Compound, Space group, System, Theory, Remark, Result
Zn2HfO4, "C2/m, #12", H in an interstitial position (H_i), "an ML model of the study of a defect (r2SCAN, against HSE06's band edges)", further charges may be stable, "defect's formation energy in mid-gap, under the growth that favours it 0.3 eV"
CoAs2, "P21/c, #14", "S dopant on an As site (S_As), growth conditions giving the lowest defect formation energy", ML-r2SCAN with HSE06 band edges, further charges may be stable, formation energy with Fermi level in mid gap 0.2 eV
RaSiP2, C2/c, "Ra on Si's site, in the growth that favours it most", ML-r2SCAN with HSE06 band edges, further charges may be stable, formation energy with Fermi level in mid gap 3.6 eV
AgMg2AlTe4, "I-42m, #121", "Cu dopant on a Mg site (Cu_Mg), growth conditions giving the lowest defect formation energy", ML-r2SCAN+rVV10 with HSE06 band edges, further charges may be stable, formation energy with Fermi level in mid gap 0.1 eV
Mg2Ge2As3P, C2, "Ge vacancy, in the growth that favours it most", ML-r2SCAN with HSE06 band edges, further charges may be stable, formation energy with Fermi level in mid gap 1.9 eV
Y2S3, "C2/c, #15", "S-site vacancy (V_S), growth conditions giving the lowest defect formation energy", ML-r2SCAN+rVV10 with HSE06 band edges, further charges may be stable, formation energy with Fermi level in mid gap 0.6 eV
Zn4Ta2O9, P-3c1, Cr on Ta's site, "an ML model of the study of a defect (r2SCAN, against HSE06's band edges)", further charges may be stable, "defect's formation energy in mid-gap, under the growth that favours it 0.5 eV"
Sr2In2O5, "Ima2, #46", "Li dopant on a Sr site (Li_Sr), growth conditions giving the lowest defect formation energy", ML-r2SCAN with HSE06 band edges, further charges may be stable, formation energy with Fermi level in mid gap 1.2 eV
YVO4, "I41/a, #88", "Tm dopant on an Y site (Tm_Y), growth conditions giving the lowest defect formation energy", ML-r2SCAN with HSE06 band edges, further charges may be stable, formation energy with Fermi level in mid gap 0.2 eV
InAlSb2, "P-4m2, #115", "Mg dopant on an In site (Mg_In), growth conditions giving the lowest defect formation energy", ML-r2SCAN+rVV10 with HSE06 band edges, further charges may be stable, formation energy with Fermi level in mid gap 0.1 eV
ZnGa4As4S, R3m, "Co on Zn's site, in the growth that favours it most", ML-r2SCAN with HSE06 band edges, further charges may be stable, formation energy with Fermi level in mid gap 0.4 eV
BaLa2O4, "Fd-3m, #227", "Mg dopant on a La site (Mg_La), growth conditions giving the lowest defect formation energy", ML-r2SCAN with HSE06 band edges, further charges may be stable, formation energy with Fermi level in mid gap 1.3 eV
As2SeS2, "P21/c, #14", "Sn dopant on a S site (Sn_S), growth conditions giving the lowest defect formation energy", ML-r2SCAN+rVV10 with HSE06 band edges, further charges may be stable, formation energy with Fermi level in mid gap 2.0 eV
Ga4AlSb5, R3m, "Ca on Al's site, in the growth that favours it most", ML-r2SCAN+rVV10 with HSE06 band edges, further charges may be stable, formation energy with Fermi level in mid gap 1.7 eV
pyrochlore-type La2Zr2O7, -, "Mn dopant on a La site (Mn_La), growth conditions giving the lowest defect formation energy", ML-r2SCAN with HSE06 band edges, further charges may be stable, formation energy with Fermi level in mid gap 0.9 eV
Zn3Sb2P4, "P21, #4", "Sb-on-P antisite (Sb_P), growth conditions giving the lowest defect formation energy", ML-r2SCAN+rVV10 with HSE06 band edges, further charges may be stable, formation energy with Fermi level in mid gap 0.2 eV
BeCdGa2Te2As2, "P21, #4", "K in an interstitial position (K_i), growth conditions giving the lowest defect formation energy", ML-r2SCAN+rVV10 with HSE06 band edges, further charges may be stable, formation energy with Fermi level in mid gap 2.8 eV
Cd2BeO3, "Pca21, #29", "O-on-Cd antisite (O_Cd), growth conditions giving the lowest defect formation energy", ML-r2SCAN with HSE06 band edges, further charges may be stable, formation energy with Fermi level in mid gap 3.2 eV
Li4Cd2P2Se, "P-3m1, #164", "Fe dopant on a P site (Fe_P), growth conditions giving the lowest defect formation energy", ML-r2SCAN+rVV10 with HSE06 band edges, further charges may be stable, formation energy with Fermi level in mid gap 2.0 eV
InSbSeS2, "P21/m, #11", "O dopant on a Sb site (O_Sb), growth conditions giving the lowest defect formation energy", ML-r2SCAN with HSE06 band edges, further charges may be stable, formation energy with Fermi level in mid gap 1.6 eV
La3Ga5O12, "Ia-3d, #230", Ge dopant on a Ga site (Ge_Ga), "an ML model of the study of a defect (r2SCAN, against HSE06's band edges)", further charges may be stable, "defect's formation energy in mid-gap, under the growth that favours it -0.9 eV"
Sr2ZnBiP, P21/m, "Na on Sr's site, in the growth that favours it most", ML-r2SCAN+rVV10 with HSE06 band edges, further charges may be stable, formation energy with Fermi level in mid gap 0.7 eV
MgO, Fm-3m, interstitial C, "an ML model of the study of a defect (r2SCAN, against HSE06's band edges, with one trapped carrier's self-interaction removed)", further charges may be stable, "defect's formation energy in mid-gap, under the growth that favours it 8.0 eV"
Na2ZnSi2O6, C2/c, "Rh on Na's site, in the growth that favours it most", ML-r2SCAN with HSE06 band edges, further charges may be stable, formation energy with Fermi level in mid gap 2.1 eV